PbB2Se5 (2 1 0) [Pnma, #62]; ML-DFT-r2SCAN; surface energy: 0.12 J/m2
TlSc2Se3 (0001) [P-3m1, #164]; ML-DFT-r2SCAN; surface energy: 0.17 J/m2